Rough figures, taken from calculations and perturbed at random

Crystal, Space group, System, Method, Remark, Result
ferroelectric orthorhombic HfO2, -, Al on Hf's site next to Al on Hf's site, approximate HSE06, the host may rearrange around Al_Hf–Al_Hf(0); the host may rearrange around Al_Hf(+1), binding energy with the Fermi level at the host's own trapped hole's level 0.98 eV
Co, -, "Ag(Co) diffusing via V(Co), hcp", approximate r2SCAN, -, migration barrier (within the (0 0 1) plane) 0.7 eV
wurtzite GaN, P63mc, F on the N sublattice with one S atom in place of a host N atom as its nearest neighbour, approximate HSE06, -, "complex binding energy, F_N(+2) + S_N(+1) → F_N–S_N(+3) -0.78 eV"
2H-MoS2, P63/mmc, complex of the O-on-S substitution and substitutional F on the S site at nearest-neighbour separation, approximate HSE06, -, binding energy in the neutral charge state 0.22 eV
monoclinic ZrO2, -, calcium replacing a zirconium atom next to substitutional strontium on the zirconium sublattice, approximate HSE06, the host may rearrange around Ca_Zr–Sr_Zr(+1); a lower state of Ca_Zr–Sr_Zr(+1) may be missing; the host may rearrange around Ca_Zr–Sr_Zr(0), +1/0 ionization level above the VBM 1.51 eV
A-La2O3, -, vacant La site adjacent to the O monovacancy, approximate HSE06, -, -1/-2 ionization level above the VBM 4.5 eV
bulk hexagonal BN, -, diffusing Ru interstitials with charge +2, approximate r2SCAN, -, energy barrier for diffusion (excluding formation) (within the (0 0 1) plane) 2.63 eV
diamond cubic Si, Fd-3m, Sn_Si substitutional defect and the As-on-Si substitution side by side, approximate HSE06, -, neutral-state association energy 0.17 eV
θ-Al2O3, -, single Hf atom replacing Al and the H_i defect on neighbouring sites, approximate HSE06, -, binding energy with the Fermi level at the valence band's top -0.67 eV
4H-SiC, -, Mg on Si's site next to interstitial F, approximate HSE06, -, E(0/-1) − E_VBM 0.72 eV
β-Ga2O3, -, Si_Ga-V_Ga complex, approximate HSE06, Si_Ga–v_Ga(+2) can rearrange into a lower defect; the host may rearrange around Si_Ga–v_Ga(+2); Si_Ga–v_Ga can rearrange into a lower defect; v_Ga(+1) can rearrange into a lower defect; the host may rearrange around v_Ga(+1); v_Ga can rearrange into a lower defect, binding energy of the complex formed via Si_Ga(+1) + v_Ga(+1) → Si_Ga–v_Ga(+2) -0.41 eV
2H-WS2, P63/mmc, complex of O at a site normally held by S and O on the S sublattice at nearest-neighbour separation, approximate HSE06, -, binding energy (positive if they attract) (O_S(0) + O_S(0) → O_S–O_S(0)) 0.23 eV